monolayer GaS on Cu(100) was studied in ML-r2SCAN+rVV10, where its unrelaxed work of separation equals 0.71 J/m². Within ML-r2SCAN+rVV10, Zn(10-10)/ML SnS is found to have a unrelaxed work of separation of 0.52 J/m². NbN(100)/ML antimonene was studied in ML-r2SCAN+rVV10, where its unrelaxed work of separation equals 1.39 J/m². Al(100)/ML ZrS3 was studied in ML-r2SCAN+rVV10, where its unrelaxed work of separation equals 0.70 J/m². Within ML-r2SCAN+rVV10, monolayer ZrSe3 on Sn(100) is found to have a unrelaxed work of separation of 0.69 J/m². Within ML-r2SCAN+rVV10, monolayer GaTe on Pb(100) is found to have a unrelaxed work of separation of 0.28 J/m². Tl(0001)/ML ZrNCl was studied in ML-r2SCAN+rVV10, where its unrelaxed work of separation equals 0.37 J/m². Within ML-r2SCAN+rVV10, Co(0001)/ML PdS2 is found to have a unrelaxed work of separation of 2.22 J/m².